## BaPd2AgSb in P4/nmm
ML-r2SCAN+rVV10 results
E_coh: 4.02 eV atom⁻¹

## Zr4Al2Co3Ru3 in Fm-3m
ML-r2SCAN results
E_coh: 5.80 eV atom⁻¹

## Sm3TiSb5 in P63/mcm
ML-r2SCAN+rVV10 results
E_coh: 4.64 eV atom⁻¹

## Ba7Sr7Pb6S4 in R3m
ML-r2SCAN results
E_coh: 3.57 eV atom⁻¹